LiSr2Ge3 [Fmmm] by ML-r²SCAN -> G-modulus 36 GPa
Ga6 Zn1 [C2/c] by ML-r²SCAN -> G-modulus 17 GPa
Er5Ga6Sn3P3Br2O14 [P4/nmm] by ML-r²SCAN -> G-modulus 38 GPa
Cr4 Cu3 Ni4 Rh11 [Cmme] by ML-r²SCAN -> G-modulus 106 GPa